K2Ti5O11 [C2/m], K migration by the vacancy mechanism, charge: 3, path: the easiest
functional: ML-r2SCAN+U on a learned potential's paths
migration barrier: 0.98 eV

RbLuZnWO6 [P21], O migration by the vacancy mechanism, charge: -2, path: the easiest
functional: ML-r2SCAN on a learned potential's paths
migration barrier: 0.80 eV

Ba$_{3}$FeMo$_{2}$O$_{9}$ [#99], O vacancy migration, ion charge: -2, path: the easiest
functional: ML-r2SCAN+U on a learned potential's paths
migration barrier: 1.04 eV

In$_{2}$Ti$_{2}$O$_{7}$ [#227], In vacancy migration, ion charge: 3, path: the easiest
functional: ML-r2SCAN on a learned potential's paths
migration barrier: 1.45 eV

MgNi$_{3}$Rh$_{4}$ [#47], Rh vacancy migration, path: the easiest
functional: ML-r2SCAN on a learned potential's paths
migration barrier: 1.58 eV

La$_{4}$O$_{4}$ICl$_{3}$ [#99], I vacancy migration, ion charge: 3, path: the easiest
functional: ML-HSE06 on a learned potential's paths
migration barrier: 1.35 eV

AgBiMo$_{2}$O$_{8}$ [#12], Mo vacancy migration, ion charge: 2, path: the easiest
functional: ML-r2SCAN on a learned potential's paths
migration barrier: 2.42 eV

CrSi$_{3}$ [#51], Cr vacancy migration, path: the easiest
functional: ML-r2SCAN on a learned potential's paths
migration barrier: 2.82 eV

GeTaO$_{4}$ [#59], $\mathrm{Ta_{i}}$ diffusion, ion charge: 2, path: the easiest
functional: ML-r2SCAN on a learned potential's paths
migration barrier: 1.88 eV

TaMnIrGa [#216], Ga vacancy migration, path: the easiest
functional: ML-r2SCAN on a learned potential's paths
migration barrier: 1.72 eV

MgSnP2 [I-42d], Mg migration by the vacancy mechanism, charge: 2, path: the easiest
functional: ML-HSE06 on a learned potential's paths
migration barrier: 1.01 eV

Y$_{3}$ReB$_{7}$ [#63], Y vacancy migration, path: the easiest
functional: ML-r2SCAN on a learned potential's paths
migration barrier: 2.26 eV